Machine-learning estimates, not calculations

ML-predicted HSE06 predicts that an As_Si-Ag_Si pair in diamond cubic Si in Fd-3m has a binding energy Eb (EF at midgap, > 0 is attractive) of 0.84 eV.

estimated HSE06 predicts that an O_i-Li_i pair in HfO2 in Pca2_1 has a binding energy Eb (neutral pair from neutral constituents, > 0 is attractive) of 3.17 eV.

surrogate HSE06 gives Ge on Zr's site next to Y on Zr's site in HfZrO4 in Pc (an ordered alloy) a binding energy Eb (neutral pair from neutral constituents, > 0 is attractive) of 0.48 eV.

estimated HSE06 gives an Y_C-La_C pair in 3C-SiC a binding energy Eb ((La_C–Y_C)^{•••} from La_C^{••} + Y_C^{•}, > 0 is attractive) of 1.21 eV.